Estimates, from a fitted model

# ML-estimated linear thermal expansivity [10⁻⁶/K]; ML-estimated volume per atom [Å³/atom]; ML-estimated shear modulus [gigapascals]; ML-estimated bulk modulus [GPa]
Fe0.47Mn0.53 (Fm-3m) 13, 12.05, 80, 129
SrGa2GeSe6 11, 25.8, 19.4, 38.7
PbC6O10 22, 12.82, 12.0, 25.7
Sr(HO)2 14, 11.96, 19.6, 31.8
Fe5C2 5.5, 9.40, 80, 182
Pt9W4Ni 7.9, 14.74, 121, 299
KTm0.1Y0.9W2O8 10, 13.12, 38.3, 109
Mn3BeS7 14, 18.20, 31.7, 56
Ho6Ir0.02W0.98O12 (R-3) 8, 13.44, 72, 159
Cr17Si31 11, 11.95, 156, 172
Al2Fe0.25Cu0.75O4 6.2, 9.57, 92, 198
Nd3W(BrO2)3 13, 16.72, 43.1, 90
Cu0.45Ag1.35S 16, 18.59, 15.1, 58
La5Al4Zn4 13, 24.7, 30.9, 55
Ho2Er2Al2O9 7.8, 12.66, 82, 159
EuCo2N2 (P-3m1) 12, 12.52, 66, 104